| crystal | space group | method | formation enthalpy with spin-orbit coupling [eV/atom] |
|---|---|---|---|
| Ag$_2$Al | No. 10 | ML-r2SCAN meta-GGA | -0.05 |
| Ti$_4$ZnBi$_2$ | No. 140 | ML-r2SCAN meta-GGA | -0.24 |